{"formula": "Mg-Al-Pd compound Mg2Al5Pd", "sg": "Immm", "xc": "ML-r²SCAN", "reflectance at 650 nm [%]": 74.1}
{"formula": "BaIn2CoF6 (barium indium cobalt fluoride)", "sg": "Pmmn", "xc": "ML-r2SCAN+U", "spacing of the two lowest conduction bands in the spin channel of the CBM [eV]": 0.16}
{"formula": "Cs4RbK3Cl8 (cesium rubidium potassium chloride)", "sg": "P-6m2", "xc": "ML-r2SCAN+rVV10 shifted to the HSE06 gap", "direct absorption onset at α = 10 μm⁻¹ [eV]": 7.01}
{"formula": "LiUWO6 (lithium uranium tungsten oxide)", "sg": "R3", "xc": "ML-r²SCAN", "cohesive energy [eV atom⁻¹]": 6.39}
{"formula": "Ba-In-Al compound Ba8InAl2", "sg": "C2/m", "xc": "ML-r²SCAN", "ε_2^inter(3 eV)": 7.54}
{"formula": "Mn11Fe5Si6 (manganese iron silicide)", "sg": "Cmmm", "xc": "ML-r²SCAN", "reflectance at 450 nm [%]": 51.4}
{"formula": "Mg4ZnSe5 (magnesium zinc selenide)", "sg": "R3m", "xc": "ML-r2SCAN+rVV10 and r2SCAN", "largest effective e_31 of a substrate-clamped film [C m⁻²]": 0.234}
{"formula": "Ge1 Ir1 O4", "sg": "P21/c", "xc": "ML-r²SCAN", "cohesive energy [eV atom⁻¹]": 5.05}
{"formula": "PrNb2Ru", "sg": "P4mm", "xc": "ML-r²SCAN", "solar absorptance at zero transmittance [%]": 37.2}
{"formula": "Co-Ni-Pt compound CoNi2Pt3", "sg": "Cmmm", "xc": "ML-r²SCAN", "transport spin polarization P_t [%]": 43}
{"formula": "Ho5Co2Si (holmium cobalt silicide)", "sg": "I4/mcm", "xc": "ML-r²SCAN", "bulk modulus (K) [GPa]": 64}
{"formula": "CaMn2Co2Si3 (calcium manganese cobalt silicide)", "sg": "P4mm", "xc": "ML-r²SCAN", "lowest energy among non-FM spin configurations, referenced to FM [meV per magnetic atom]": -10}
{"formula": "Ca4BiSb(ClSe3)10", "sg": "C2", "xc": "ML-r2SCANh", "calculated density [g/cm^3]": 4.04}
{"formula": "La-Ni-Sn compound La4NiSn3", "sg": "Pmm2", "xc": "ML-r²SCAN", "product of resistivity and electron mean free path along the least favourable axis [×10⁻¹⁶ Ω m²]": 78}
{"formula": "Mg2(PO4)(OH)", "sg": "Pnnm", "xc": "ML-r2SCAN shifted to the HSE06 gap", "ideal PCE at 0.5 μm absorber thickness (direct transitions only) [%]": 0.0}
{"formula": "Al4 Cu4 Pd2 Tb2 W3", "sg": "P21/c", "xc": "ML-r²SCAN", "remark": "4f moments left out", "maximum local moment m_max [μ_B]": 0.162}
{"formula": "Cr3 O11 Se3", "sg": "P-1", "xc": "ML-r2SCAN+U", "stiffness matrix element C12 [GPa]": 41}
{"formula": "MnNb4Ga2Co4Mo8", "sg": "P-31m", "xc": "ML-r²SCAN", "ε_2^inter(0.75 eV)": 69}
{"formula": "Pb2SnTiO6 (lead tin titanium oxide)", "sg": "P4mm", "xc": "ML-r2SCAN + spin-orbit coupling", "valence-band spin-splitting energy [meV]": 4.43}
{"formula": "Ir-Cu-Sn compound IrCu2Sn4", "sg": "R-3m", "xc": "ML-r²SCAN", "absorption cross section per unit volume of a small sphere in water from 700 to 1350 nm [μm²/μm³]": 4.66}
{"formula": "NaTlSe2 (sodium thallium selenide)", "sg": "P-62m", "xc": "ML-r2SCAN+rVV10 shifted to the HSE06 gap", "refractive index at a wavelength of 589 nm": 3.39}
{"formula": "BeIn2Te4 (beryllium indium telluride)", "sg": "I-42m", "xc": "ML-r2SCAN+rVV10", "cohesive energy [eV atom⁻¹]": 3.16}
{"formula": "Ba2SnNa2S5", "sg": "Cm", "xc": "ML-r²SCAN", "estimated min. direct gap [eV]": 2.13}
{"formula": "Ti-Cu-Zn compound Ti8CuZn2", "sg": "C2/m", "xc": "ML-r²SCAN", "transport spin polarization P_t [%]": 2}
{"formula": "Li5ReN4 (lithium rhenium nitride)", "sg": "P-1", "xc": "ML-r2SCAN shifted to the HSE06 gap", "RI at 589 nm (along c)": 2.36}
{"formula": "BiSr2O2(PO4)", "sg": "P-4", "case": "at 300 K", "xc": "ML-r²SCAN", "lattice heat conductivity [W/(m·K)]": 1.28}
{"formula": "C17H20O3", "sg": "P-1", "xc": "ML-r2SCAN+rVV10", "gap to the next-higher conduction band [eV]": 0.07}
{"formula": "Ti2TaVP2", "sg": "Immm", "xc": "ML-r²SCAN", "ε_2^inter(5 eV)": 9.6}
{"formula": "Mg5In2Mo", "sg": "Immm", "xc": "ML-r²SCAN", "bandgap calculated with spin–orbit coupling (SOC) [eV]": 0.00}
{"formula": "Sr3Cu7Au2", "sg": "P42/mnm", "xc": "ML-r²SCAN", "ε_2^inter(1.25 eV)": 21.8}
{"formula": "AlGe2VO8", "sg": "Cmmm", "xc": "ML-r2SCAN + spin-orbit coupling", "valence-band spin-splitting energy [meV]": 0.00}
{"formula": "Be-V-Ir-Rh compound Be3V3Ir2Rh4", "sg": "R3m", "xc": "ML-r²SCAN", "ε_2^inter(0.5 eV)": 46}